Formula & Space group & Theory & ε$_2$ at 633 nm \\
\hline
CaPd$_4$SnP$_2$ (calcium palladium tin phosphide) & P4/mmm & ML-r2SCAN & 11.9 \\
Ag-Au-Zn compound AgAuZn$_5$ & P4/mmm & ML-r2SCAN & 16.1 \\
Na$_{13}$Si$_4$ (sodium silicide) & Pbam & ML-r2SCAN & 14.6 \\
HfVP$_2$ (hafnium vanadium phosphide) & C2 & ML-r2SCAN & 18.7 \\
Ir$_3$Mg$_3$Sb$_2$Sn & F$\bar{4}$3m & ML-r2SCAN & 10.7 \\
PdPt$_5$As (palladium platinum arsenide) & P4/mmm & ML-r2SCAN & 21.9 \\
La-Rh-Zn compound LaRh$_2$Zn$_4$ & P4$_2$/mnm & ML-r2SCAN & 22.1 \\
BaIr$_2$PdB (barium iridium palladium boride) & P4/mmm & ML-r2SCAN & 21.2 \\